Machine-learning estimates, not calculations

Pt(001) deposited on Nb2O5(110) by estimated r2SCAN+rVV10 (remark: this method failed a lab check: a work of adhesion's change between two substrates) => ideal work of separation (W_sep) 1.13 J/m2
Fm-3m Co2FeAl(110)/I4_1md TaAs(001) stack by estimated r2SCAN+rVV10 => separation work 4.6 J/m2
Pnma Sr2Sn(100) on P3221 SiO2(10-10) by estimated r2SCAN+rVV10 => separation work 2.48 J/m2
P2_1/c MoO2(10-1)/P-3m1 PtSe2(0001) stack by estimated r2SCAN+rVV10 => separation work 0.27 J/m2
Cmcm ZrSi(010)/Ima2 Ca2Al2O5(110) stack by estimated r2SCAN+rVV10 (remark: this method failed a lab check: work of separation) => separation work 1.02 J/m2
Imm2 SrSi6N8(100) on Fm-3m SrTe(100) by estimated r2SCAN+rVV10 => separation work 1.29 J/m2
Cmc21 MoP2(010) on Pnma Ru4Si3(001) by estimated r2SCAN+rVV10 => separation work 2.81 J/m2
P-3m1 NiTe2(0001)/Fddd BaAu2P4(011) stack by estimated r2SCAN+rVV10 (remark: this method failed a lab check: work of separation) => separation work 0.68 J/m2